Machine-learning estimates, not calculations

HfZrO4 [No. 7], oxygen–lanthanum defect pair (O_i–La_Hf), alloy in an ordered configuration / ML-estimated hybrid DFT (HSE06) (remark: shallow levels aren't counted) / (-3/-1) thermodynamic transition level below the conduction band edge: 3.21 eV